Estimates for ideal, clean interfaces

{"compound": "zinc(0001) [P63/mmc] deposited on silver metagermanate (001) [P212121]", "method": "surrogate r2SCAN+rVV10", "remark": "this method failed a lab check: work of separation", "work of separation [J/m²]": 1.78}
{"compound": "VRh3(111) [Pm-3m] deposited on tantalum disilicide (0001) [P6422]", "method": "surrogate r2SCAN+rVV10", "work of separation [J/m²]": 5.39}
{"compound": "nickel disilicide (111) [Fm-3m] deposited on copper aluminum diselenide (101) [I-42d]", "method": "surrogate r2SCAN+rVV10", "remark": "this method failed a lab check: work of separation", "work of separation [J/m²]": 1.1}
{"compound": "barium hydride iodide (001) [P4/nmm] deposited on indium monoselenide (0001) [P63/mmc]", "method": "surrogate r2SCAN+rVV10", "work of separation [J/m²]": 0.18}
{"compound": "nickel(II) sulfide (02-21) [R3m] deposited on ZrRh3(110) [Pm-3m]", "method": "surrogate r2SCAN+rVV10", "work of separation [J/m²]": 3.09}
{"compound": "tungsten(100) [Pm-3n] deposited on boron subphosphide (0001) [R-3m]", "method": "surrogate r2SCAN+rVV10", "remark": "this method failed a lab check: work of separation", "work of separation [J/m²]": 4.61}
{"compound": "Ni(111) on Ga2O3(11−20) (corundum structure)", "method": "surrogate r2SCAN+rVV10", "remark": "this method failed a lab check: a work of adhesion's change between two substrates", "work of separation [J/m²]": 1.59}
{"compound": "beryllium selenide (110) [F-43m] deposited on gallium antimonide (110) [F-43m]", "method": "surrogate r2SCAN+rVV10", "work of separation [J/m²]": 0.21}
{"compound": "niobium(111) [Im-3m] deposited on palladium(111) [Fm-3m]", "method": "surrogate r2SCAN+rVV10", "work of separation [J/m²]": 4.51}
{"compound": "Al5C3N(0001) [P63/mmc] deposited on calcium stannate (0001) [R-3]", "method": "surrogate r2SCAN+rVV10", "work of separation [J/m²]": 1.1}
{"compound": "strontium hydride bromide (001) [P4/nmm] deposited on tetraindium triselenide (010) [Pnnm]", "method": "surrogate r2SCAN+rVV10", "work of separation [J/m²]": 0.22}
{"compound": "tungsten(100) [Im-3m] deposited on vanadium monoboride (010) [Cmcm]", "method": "surrogate r2SCAN+rVV10", "work of separation [J/m²]": 6.08}